Output of a DFT surrogate for known or invented materials (not first-principles results)

Mo2In7Zn2Ti8Li3 (space group Cm) by ML-r2SCAN meta-GGA -> E_form -0.20 eV per atom
cubic quadruple perovskite Mn7SrO12, pair of Sr_Mn and Mn_Sr antisite defects, charge: 0 by ML-r²SCAN+U -> formation energy of a pair of neighbouring anti-site defects 3.67 eV